ML estimates for known or invented materials (not simulated directly).

Formula; Symmetry; Method; Remark; Result
RaNi4O8; R-3m; ML-HSE06 hybrid DFT; -; estimated Eg 1.47 eV
YTi2Zn9; R-3m; ML-r2SCAN meta-GGA; -; K0 103 GPa
Ca2Y2O5; P-3; ML-r2SCAN meta-GGA; -; low-frequency dielectric constant 15.2
C18H28F6O6Zn(010); P-1; ML-r2SCAN+rVV10; -; specific surface energy 0.12 J m-2
amorphous S62Ru38 oxynitride with 24% N; -; ML-r2SCAN meta-GGA; a learned potential made the glass; estimated gap with tail states 1.89 eV
Zr3TeO8; P21; ML-HSE06 hybrid DFT; -; estimated Eg 4.18 eV
Ta7Tl11PoCl44; P1; ML-r2SCAN+rVV10; -; conduction-band effective mass 9.3 m₀
single-layer SnO supported on TiC(100); -; ML-r2SCAN+rVV10; -; work of adhesion W_adh for rigid separation 0.77 J m-2